Neural-network predictions for real and hypothetical materials (not calculations)

With ML-HSE06 with spin–orbit coupling, we obtain for the Al0.25Ga0.75As0.8125P0.1875–In0.25Ga0.75As0.0625P0.9375 heterointerface grown on GaAs(001) (remark: this method failed a lab check) a valence band offset ΔEv (positive if lower in In0.25Ga0.75As0.0625P0.9375) of 0.2 eV.

Calculations on the In0.5625Al0.3125Ga0.125As–Al0.6875In0.3125As heterointerface grown on GaSb(001) with ML-HSE06 with spin–orbit coupling (remark: this method failed a lab check) yield a valence band offset ΔEv (positive if lower in In0.3125Al0.6875As) of 0.1 eV.

Calculations on the Mg0.6875Hg0.3125S–AlP0.125As0.875 heterointerface grown on Ge(110) with ML-HSE06 with spin–orbit coupling (remark: this method failed a lab check) yield a valence band offset ΔEv (positive if lower in AlAs0.875P0.125) of -1.2 eV.

Calculations on the Al0.6875Ga0.3125As0.5Sb0.5–In0.25Al0.6875Ga0.0625As heterointerface grown on InP(001) with ML-HSE06 with spin–orbit coupling (remark: this method failed a lab check) yield a valence band offset ΔEv (positive if lower in In0.25Al0.6875Ga0.0625As) of 0.4 eV.

With ML-HSE06 with spin–orbit coupling, we obtain for the Cd0.625Zn0.375S–Cd0.375Zn0.625Se heterointerface grown on Zn0.625Cd0.375Se(001) (remark: this method failed a lab check) a valence band offset ΔEv (positive if lower in Zn0.625Cd0.375Se) of -0.5 eV.

Calculations on the Al0.375Ga0.625P0.5Sb0.5–Al0.5625In0.4375As heterointerface grown on GaAs(110) with ML-HSE06 with spin–orbit coupling (remark: this method failed a lab check) yield a valence band offset ΔEv (positive if lower in In0.4375Al0.5625As) of 0.4 eV.

With ML-HSE06 with spin–orbit coupling, we obtain for the In0.4375Al0.5625As0.5625P0.4375–InAs heterointerface grown on AlAs0.125Sb0.875(001) (remark: this method failed a lab check) a valence band offset ΔEv (positive if lower in InAs) of -0.2 eV.

Calculations on the Al0.75Ga0.25As0.6875Sb0.3125–ZnTe0.8125S0.1875 heterointerface grown on GaAs(001) with ML-HSE06 with spin–orbit coupling (remark: this method failed a lab check) yield a valence band offset ΔEv (positive if lower in ZnS0.1875Te0.8125) of 0.1 eV.

With ML-HSE06 with spin–orbit coupling, we obtain for the GaSb0.9375As0.0625–AlSb0.6875As0.3125 heterointerface grown on GaSb(001) (remark: this method failed a lab check) a valence band offset ΔEv (positive if lower in AlAs0.3125Sb0.6875) of 0.5 eV.

With ML-HSE06 with spin–orbit coupling, we obtain for the Al0.125Ga0.875As0.9375P0.0625–AlSb0.0625As0.9375 heterointerface grown on GaAs(001) (remark: this method failed a lab check) a valence band offset ΔEv (positive if lower in AlAs0.9375Sb0.0625) of 0.3 eV.

Calculations on the InP–Al0.5In0.5As heterointerface grown on CdTe(001) with ML-HSE06 with spin–orbit coupling (remark: this method failed a lab check) yield a valence band offset ΔEv (positive if lower in In0.5Al0.5As) of -0.1 eV.

With ML-HSE06 with spin–orbit coupling, we obtain for the Cd0.5625Zn0.4375Se–Ga0.5625Al0.4375As heterointerface grown on Ge(110) (remark: this method failed a lab check) a valence band offset ΔEv (positive if lower in Al0.4375Ga0.5625As) of -0.5 eV.

With ML-HSE06 with spin–orbit coupling, we obtain for the Ga0.3125In0.6875As–Ga0.375In0.625P heterointerface grown on InP(110) (remark: this method failed a lab check) a valence band offset ΔEv (positive if lower in In0.625Ga0.375P) of 0.4 eV.

Calculations on the Ga0.8125In0.1875Sb–InP heterointerface grown on GaSb(001) with ML-HSE06 with spin–orbit coupling (remark: this method failed a lab check) yield a valence band offset ΔEv (positive if lower in InP) of 0.9 eV.

Calculations on Si/Si0.96875Ge0.03125 on Si0.21875Ge0.78125(110) with ML-HSE06 with spin–orbit coupling (remark: this method failed a lab check) yield a valence band offset ΔEv (positive if lower in Si0.96875Ge0.03125) of 0.0 eV.

With ML-HSE06 with spin–orbit coupling, we obtain for In0.25Al0.75As0.125P0.875/Al0.75Ga0.25As0.25Sb0.75 on GaAs(001) (remark: this method failed a lab check) a valence band offset ΔEv (positive if lower in Al0.75Ga0.25As0.25Sb0.75) of -1.4 eV.

With ML-HSE06 with spin–orbit coupling, we obtain for AlAs0.375P0.625/GaAs on In0.3125Al0.6875As(110) (remark: this method failed a lab check) a valence band offset ΔEv (positive if lower in GaAs) of -0.7 eV.

Calculations on the Ga0.3125Al0.6875As–Ga0.5625Al0.4375As heterointerface grown on GaAs(001) with ML-HSE06 with spin–orbit coupling (remark: this method failed a lab check) yield a valence band offset ΔEv (positive if lower in Al0.4375Ga0.5625As) of -0.1 eV.

With ML-HSE06 with spin–orbit coupling, we obtain for the ZnTe0.625Se0.375–Al0.125Ga0.875As0.9375Sb0.0625 heterointerface grown on In0.0625Ga0.9375As(001) (remark: this method failed a lab check) a valence band offset ΔEv (positive if lower in Al0.125Ga0.875As0.9375Sb0.0625) of -0.1 eV.

With ML-HSE06 with spin–orbit coupling, we obtain for the In0.25Al0.1875Ga0.5625As0.1875P0.8125–Ga0.5625Al0.4375As heterointerface grown on Ge(110) (remark: this method failed a lab check) a valence band offset ΔEv (positive if lower in Al0.4375Ga0.5625As) of -0.2 eV.

Calculations on the In0.75Al0.1875Ga0.0625As–GaSb0.625As0.375 heterointerface grown on InP(001) with ML-HSE06 with spin–orbit coupling (remark: this method failed a lab check) yield a valence band offset ΔEv (positive if lower in GaAs0.375Sb0.625) of -0.5 eV.

With ML-HSE06 with spin–orbit coupling, we obtain for the GaSb0.625As0.375–Al0.5625In0.4375As heterointerface grown on GaAs0.8125Sb0.1875(001) (remark: this method failed a lab check) a valence band offset ΔEv (positive if lower in In0.4375Al0.5625As) of 0.9 eV.

Calculations on the Al0.1875Ga0.8125As0.25Sb0.75–AlSb0.75As0.25 heterointerface grown on GaAs(001) with ML-HSE06 with spin–orbit coupling (remark: this method failed a lab check) yield a valence band offset ΔEv (positive if lower in AlAs0.25Sb0.75) of 0.4 eV.

Calculations on the Mg0.375Zn0.625Te–Al0.8125In0.1875Sb heterointerface grown on GaSb(110) with ML-HSE06 with spin–orbit coupling (remark: this method failed a lab check) yield a valence band offset ΔEv (positive if lower in In0.1875Al0.8125Sb) of -0.9 eV.